Estimates for ideal, clean interfaces

L12 Ni3Si (111)/bcc Li (110) junction by surrogate r2SCAN+rVV10 → work of interfacial separation 2.24 J/m²
Ag (111) on LiGaO2 (010) by surrogate r2SCAN+rVV10 (remark: this method failed a lab check: a work of adhesion's change between two substrates) → work of separation (WoS) 0.86 J/m²
ε-GaSe (0001)/tetragonal BiOCl (001) junction by surrogate r2SCAN+rVV10 → work of interfacial separation 0.19 J/m²
P4/mmm FePd(101) on R-3m CuRhO2(11-20) by surrogate r2SCAN+rVV10 (remark: this method failed a lab check: work of separation) → work of interfacial separation 2.62 J/m²
rock-salt HoS (100)/hexagonal Si3N4 (10-10) junction by surrogate r2SCAN+rVV10 (remark: this method failed a lab check: work of separation) → work of interfacial separation 2.08 J/m²
cubic CoAl (110)/orthorhombic CaNb2O4 (011) junction by surrogate r2SCAN+rVV10 (remark: this method failed a lab check: work of separation) → work of interfacial separation 1.99 J/m²
c-BN (110)/trigonal CaMg2N2 (0001) junction by surrogate r2SCAN+rVV10 → work of interfacial separation 0.9 J/m²
hexagonal Zr (10-10)/trigonal IrGe4 (10-11) junction by surrogate r2SCAN+rVV10 → work of interfacial separation 3.51 J/m²